Within ML-r²SCAN, Os3Nb/a-SiO2 (remark: a learned potential made the glass) is found to have a unrelaxed work of separation of 1.43 J/m².
Within ML-r2SCAN+U, Ca4MnF10 in I4/m, #87 is found to have an electron effective mass of 0.73 m_e.